Estimates for ideal, clean interfaces

According to ML-predicted r²SCAN+rVV10, monoclinic Nb2Se(001) grown on hexagonal Yb3Si5(10-11) has a work of separation of 1.54 J/m².